- CoSi$_{2}$(110)/monolayer ZrSe$_{2}$ junction: ML-r2SCAN+rVV10 unrelaxed interfacial cleavage energy 0.76 J/m2
- Zr(0001)/monolayer ZrS$_{2}$ junction: ML-r2SCAN+rVV10 unrelaxed interfacial cleavage energy 3.31 J/m2
- Zn(10$\bar{1}$0)/monolayer GaS junction: ML-r2SCAN+rVV10 unrelaxed interfacial cleavage energy 0.31 J/m2
- RuAl(110)/monolayer MoSe$_{2}$ junction: ML-r2SCAN+rVV10 unrelaxed interfacial cleavage energy 1.36 J/m2
- Ti$_{3}$C$_{2}$Cl$_{2}$/monolayer α-In$_{2}$Se$_{3}$ (octahedral In down) junction: ML-r2SCAN+rVV10 unrelaxed interfacial cleavage energy 0.25 J/m2
- monolayer WSi2N4 on Pd(111): ML-r2SCAN+rVV10 unrelaxed interfacial cleavage energy 0.62 J/m2
- In(001)/monolayer SnS$_{2}$ junction: ML-r2SCAN+rVV10 unrelaxed interfacial cleavage energy 0.86 J/m2
- Zr(0001)/monolayer ZrSe$_{2}$ junction: ML-r2SCAN+rVV10 unrelaxed interfacial cleavage energy 2.46 J/m2
- Sb(01$\bar{1}$2)/monolayer WSSe (S side down) junction: ML-r2SCAN+rVV10 unrelaxed interfacial cleavage energy 0.35 J/m2
- monolayer PtTe2 on As(0001): ML-r2SCAN+rVV10 unrelaxed interfacial cleavage energy 0.30 J/m2
- monolayer HfS2 on In(101): ML-r2SCAN+rVV10 unrelaxed interfacial cleavage energy 0.50 J/m2
- monolayer PtS2 on Ti2CCl2: ML-r2SCAN+rVV10 unrelaxed interfacial cleavage energy 0.24 J/m2